# Learned estimates of DFT results for possibly hypothetical materials (not first-principles results)

crystal  symmetry  functional  real part of the relative permittivity at 633 nm
Sc4ZrRh5  P4/mmm  ML-r²SCAN  -4.3